Estimates, from a fitted model

Columns: ML-estimated modulus of elasticity [GPa]; ML-estimated Debye characteristic temperature [kelvin]; ML-estimated volume per atom [Å^3]
LaCo2RhN = 160 300 14.22
Sm2BaAl2O7 = 239 530 12.22
Cmcm CeC6N9 = 45.7 340 14.30
Te3P2 = 43.6 180 27.5
Hf0.36Ta0.64C0.94 = 502 570 11.47
WVNb = 182 320 15.99
Ta0.3V0.7N = 417 620 9.50
Ni3Ti4CaO12 = 265 660 10.07
Fe0.23Re0.77 = 416 380 13.89
Cr3Sm2Nd3S12 = 106 320 20.1
SiHgO3 = 83 300 13.26
Ti0.75Hf0.25N (Fm-3m, #225) = 444 680 10.17
La0.6Pr0.4Cl3 = 40.9 230 26.6
Er0.6337Fe0.0334Yb0.667Lu0.667Si2O7 = 188 480 12.61
Ho1.95Lu0.05Ni0.95Si2.95 = 167 400 18.10
Er4Zn3O9 = 162 390 13.19
Ru2.68Nb0.32 = 415 470 14.03
Lu0.8Gd0.2 = 69 180 29.8
Lu2Ge2S7 = 66 260 22.8
MoTaHf = 170 260 18.68
NbTiCr = 140 370 15.83
Sc5Ti2Ge3CSe = 174 440 17.66
Ga7Co6 = 208 430 12.48
Ta0.27Fe0.73 = 253 390 12.81
SnH = 36.8 210 20.6
iron dicarbide = 305 750 8.37
Zr7SiSn3Ge3 = 173 360 20.0
HoSi2Rh2C = 183 340 14.71
InTiNb = 147 300 18.72
Mn4Mg8Tm = 86 360 19.84
W6Ti3EuYb = 163 260 18.66
Ti0.17Ta0.83C = 528 630 10.84